Estimates for ideal, clean interfaces

P63/mmc V2AlC(0001) on P63mc GaN(11-20) by surrogate r2SCAN+rVV10 (remark: this method failed a lab check: work of separation) => work of separation 3.55 J/m²
VIr₃(100) (Pm-3m) covered by HfC(100) (Fm-3m) by surrogate r2SCAN+rVV10 => work of separation 4.04 J/m²
HfN(100) (Fm-3m) covered by NbAu₂(10-11) (P6/mmm) by surrogate r2SCAN+rVV10 => work of separation 2.6 J/m²
P4/nmm ZrSiSe(001) on Pbca PdSe2(001) by surrogate r2SCAN+rVV10 (remark: this method failed a lab check: work of separation) => work of separation 0.27 J/m²
Fm-3m Yb(111) on Im-3m Mo(110) by surrogate r2SCAN+rVV10 => work of separation 2.81 J/m²
CuAl(11-2) (C2/m) covered by TaB₂(10-11) (P6/mmm) by surrogate r2SCAN+rVV10 => work of separation 2.61 J/m²
P21/m TaSe3(001) on F-43m BeSe(110) by surrogate r2SCAN+rVV10 (remark: this method failed a lab check: work of separation) => work of separation 0.35 J/m²
Cr(100) (Im-3m) covered by CaTi₂O₄(010) (Cmcm) by surrogate r2SCAN+rVV10 => work of separation 2.75 J/m²
Hf₂Ge(112) (I4/mcm) covered by Er(0001) (P6₃/mmc) by surrogate r2SCAN+rVV10 => work of separation 3.03 J/m²
Ti₃AlC(100) (Pm-3m) covered by TaN(100) (Fm-3m) by surrogate r2SCAN+rVV10 => work of separation 3.33 J/m²
Ba(110) on K-ended KMgF3(001) (cubic perovskite structure) by surrogate r2SCAN+rVV10 (remark: this method failed a lab check: a work of adhesion's change between two substrates) => work of separation 0.25 J/m²
Sr₃V₂O₈(0001) (R-3m) covered by La(0001) (P6₃/mmc) by surrogate r2SCAN+rVV10 (remark: this method failed a lab check: work of separation) => work of separation 0.96 J/m²
Nb₃Ge(110) (Pm-3n) covered by Rh(100) (Fm-3m) by surrogate r2SCAN+rVV10 => work of separation 5.74 J/m²
Ho(10-11) (P6₃/mmc) covered by Ti₂C(111) (Fd-3m) by surrogate r2SCAN+rVV10 => work of separation 3.3 J/m²
Mo₂GaC(0001) (P6₃/mmc) covered by HfB₂(0001) (P6/mmm) by surrogate r2SCAN+rVV10 => work of separation 6.87 J/m²
BaF₂(111) (Fm-3m) covered by YSb(100) (Fm-3m) by surrogate r2SCAN+rVV10 (remark: this method failed a lab check: work of separation) => work of separation 0.66 J/m²